Estimates, from a fitted model

ML-estimated bulk modulus B [GPa]
Rb6Nb4S25 17.7
CuFeSe3SiTe 39.9
Ba2Al8Rh 60
H₃Cr 66
Cr₁.₅BMo₀.₅ 281
Co3GePt 201
SrAgBr₃ 26.4
InTiCN (P6₃/mmc) 172
Nb₀.₇₉Mo₀.₂₁ 188
Zr2Bi4O 65
ScGeS3 40.5
H₁.₉₅F₀.₀₅ 1.17
AlSiH₉Ca₃I₂O 22.7
Nb₄Se₀.₂S₄.₄O₀.₄₈ (I4/m) 120
Be₃Al₂Zr₆O₁₈ 198
Mn₀.₉Fe₀.₁CoSi 156